Neural-network predictions for real and hypothetical materials:

a-HfTeSe (atomic ratio Hf:Te:Se = 15:70:15) was studied in ML-r2SCAN+rVV10 (remark: a learned potential made the glass), where its formation energy equals -0.25 eV atom⁻¹.